Estimates for ideal, clean interfaces

Calculations on Pm-3n V3Sn(100) on Pnma SrRuO3(010) with estimated r2SCAN+rVV10 yield a work of separation of 4.45 J/m². Calculations on a LaTe(100)/Cu$_2$GeTe$_3$(010) stack with estimated r2SCAN+rVV10 yield a work of separation of 1.02 J/m². Calculations on a ZrC(100)/Gd$_2$BiO$_2$(103) stack with estimated r2SCAN+rVV10 yield a work of separation of 1.57 J/m². With estimated r2SCAN+rVV10, we obtain for a Ru(10$\bar{1}$1)/Ca$_2$ZnN$_2$(001) stack (remark: this method failed a lab check: work of separation) a work of separation of 1.91 J/m². With estimated r2SCAN+rVV10, we obtain for a TaON(11$\bar{1}$)/OsAl$_2$(001) stack a work of separation of 2.21 J/m². Calculations on a K(100)/MoGe$_2$(101) stack with estimated r2SCAN+rVV10 yield a work of separation of 1.25 J/m². With estimated r2SCAN+rVV10, we obtain for a PdGe(111)/LaPb$_3$(110) stack a work of separation of 1.98 J/m². With estimated r2SCAN+rVV10, we obtain for an AlN(0001)A/ZnO(0001)B stack a work of separation of 4.56 J/m². Calculations on TiN(001)/N-terminated Ta$_2$N(11$\bar{2}$1) with estimated r2SCAN+rVV10 (remark: this method has passed no lab check, and failed one on pairs that react) yield a work of separation of 1.68 J/m². Calculations on Cmcm TiSi2(021) on Pnnm Pd2B(110) with estimated r2SCAN+rVV10 yield a work of separation of 2.53 J/m². With estimated r2SCAN+rVV10, we obtain for a Ni$_3$P(101)/AuZn(110) stack a work of separation of 2.58 J/m². Calculations on a Ru$_5$Si$_3$(110)/KZnF$_3$(110) stack with estimated r2SCAN+rVV10 (remark: this method failed a lab check: work of separation) yield a work of separation of 0.86 J/m².